ML-r2SCAN+rVV10 with HSE06 band edges predicts that Pnma SrGd2O4(001) on R-3m RbSmSe2(0001) (remark: 4f levels left out) has a VBO (SrGd<sub>2</sub>O<sub>4</sub> relative to RbSmSe<sub>2</sub>) of -3.35 eV. ML-r2SCAN+rVV10 with HSE06 band edges predicts that cubic sodium bromide (110) deposited on cubic gallium arsenide (110) has a VBO (NaBr relative to GaAs) of -2.90 eV. ML-r2SCAN+rVV10 with HSE06 band edges predicts that cubic copper(I) iodide (110) deposited on rock-salt thulium nitride (100) (remark: 4f levels left out) has a VBO (CuI relative to TmN) of -0.24 eV. ML-r2SCAN+rVV10 with HSE06 band edges gives Pmc21 InGaN2(010) [wurtzite (10-10)] on Immm CsO(011) a VBO (InGaN<sub>2</sub> relative to CsO) of -0.91 eV. ML-r2SCAN+rVV10 with HSE06 band edges predicts that orthorhombic SrCaSn(001) deposited on orthorhombic SrCaSn(001), lattice match 3 has a VBO (film relative to the substrate) of -0.02 eV. ML-r2SCAN+rVV10 with HSE06 band edges gives trigonal selenium(10-10) deposited on orthorhombic disilicon dinitride oxide (100), lattice match 4 a VBO (Se relative to Si<sub>2</sub>N<sub>2</sub>O) of 2.42 eV. ML-r2SCAN+rVV10 with HSE06 band edges predicts that cubic barium fluoride (110) deposited on tetragonal silver pertechnetate (001), lattice match 2 has a VBO (BaF<sub>2</sub> relative to AgTcO<sub>4</sub>) of -1.80 eV. ML-r2SCAN+rVV10 with HSE06 band edges gives trigonal gallium arsenate (0001) deposited on cubic gallium arsenide (110), lattice match 3 a VBO (GaAsO<sub>4</sub> relative to GaAs) of -3.72 eV.